Estimated by a model fitted to DFT

## β-YSF (0001)/trigonal Ac₂O₃ (0001) interface
estimated r2SCAN+rVV10 results
W_sep: 1.43 J/m^2

## CsCl-type YbIn (110)/cubic LaPb₃ (100) interface
estimated r2SCAN+rVV10 results
W_sep: 1.44 J/m^2

## tetragonal WSi₂ (001)/CsCl-type YbIn (110) interface
estimated r2SCAN+rVV10 results
W_sep: 2.55 J/m^2

## cubic TiRu (100)/TiSi₂ (021) [Cmcm] interface
estimated r2SCAN+rVV10 results
W_sep: 4.5 J/m^2

## bcc Mo (100)/orthorhombic Ba₂ZnAs₂ (010) interface
estimated r2SCAN+rVV10 results
remark: this method failed a lab check: work of separation
W_sep: 1.46 J/m^2

## rhombohedral HgIn (011̄2)/tetragonal Pt₃Ge (101) interface
estimated r2SCAN+rVV10 results
W_sep: 2.25 J/m^2

## P-6m2 MoP(10-10) on P63/mmc ZrNi3(10-10)
estimated r2SCAN+rVV10 results
W_sep: 4.07 J/m^2

## cubic Fe₄N (111)/hexagonal Ho (0001) interface
estimated r2SCAN+rVV10 results
W_sep: 3.67 J/m^2

## P21/c Pd7Se2(100) on P63/mmc Ti(0001)
estimated r2SCAN+rVV10 results
W_sep: 4.41 J/m^2

## P-3m1 Ti2O(0001) on R-3m Ba3V2O8(0001)
estimated r2SCAN+rVV10 results
remark: this method failed a lab check: work of separation
W_sep: 0.49 J/m^2

## hexagonal Hf₅Ge₃ (0001)/fluorite CaF₂ (111) interface
estimated r2SCAN+rVV10 results
remark: this method failed a lab check: work of separation
W_sep: 0.88 J/m^2

## cementite-type Cr₃C (011)/ferroelectric orthorhombic HfO₂ (100) interface
estimated r2SCAN+rVV10 results
remark: this method failed a lab check: work of separation
W_sep: 2.66 J/m^2

## TaN (101̄0) [P6̄m2]/cubic Na₂Se (111) interface
estimated r2SCAN+rVV10 results
remark: this method failed a lab check: work of separation
W_sep: 0.44 J/m^2

## hexagonal Cd (101̄0)/orthorhombic Bi₂TeO₆ (110) interface
estimated r2SCAN+rVV10 results
remark: this method failed a lab check: work of separation
W_sep: 1.54 J/m^2

## cubic RhSi (110)/AlB2-type YSi₂ (101̄1) interface
estimated r2SCAN+rVV10 results
W_sep: 1.95 J/m^2

## orthorhombic Rb₂Se₃ (010)/orthorhombic SrSnO₃ (010) interface
estimated r2SCAN+rVV10 results
W_sep: 0.88 J/m^2

## Fm-3m Rb2Se(111) on P63/mmc BaNiO3(10-10)
estimated r2SCAN+rVV10 results
W_sep: 0.7 J/m^2

## Mn5Si3-type Y₅Si₃ (0001)/hexagonal Ti (0001) interface
estimated r2SCAN+rVV10 results
W_sep: 3 J/m^2

## tetragonal MoO₂ (100)/monoclinic Te₂O₅ (100) interface
estimated r2SCAN+rVV10 results
remark: this method failed a lab check: work of separation
W_sep: 1.67 J/m^2

## MoSi2-type TaNi₂ (110)/rhombohedral Ga₂O₃ (101̄1) interface
estimated r2SCAN+rVV10 results
remark: this method failed a lab check: work of separation
W_sep: 2.88 J/m^2

## Pnnm PtGe2(010) on P63mc CdS(10-10)
estimated r2SCAN+rVV10 results
remark: this method failed a lab check: work of separation
W_sep: 0.78 J/m^2

## orthorhombic Bi₂S₃ (100)/rhombohedral CsICl₂ (011̄2) interface
estimated r2SCAN+rVV10 results
W_sep: 0.21 J/m^2

## orthorhombic Y₃Ge₅ (001)/hexagonal PtSb (101̄0) interface
estimated r2SCAN+rVV10 results
W_sep: 1.53 J/m^2

## CsCl-type TbZn (100)/orthorhombic K₂PtS₂ (001) interface
estimated r2SCAN+rVV10 results
remark: this method failed a lab check: work of separation
W_sep: 1.17 J/m^2